# ML estimates for known or invented materials (not first-principles results)

[ML-r2SCAN shifted to the HSE06 gap with spin–orbit coupling] GePbI4 (Fdd2): absorption coefficient at 589 nm from direct transitions = 1.3 per μm
[ML-r2SCAN with HSE06 band edges] Zn2Te3O8 (C2/c), P on Te's site, in the growth that favours it most (remark: further charges may be stable): E_form at the VBM (q = +1) = 0.71 eV
[ML-r²SCAN] TiCoNiGe (P63/mmc): second-order elastic constant C13 = 106 GPa
[ML-r²SCAN] Ta4SiB2C (P6_3/mmc): lowest plasmon energy = 22.0 eV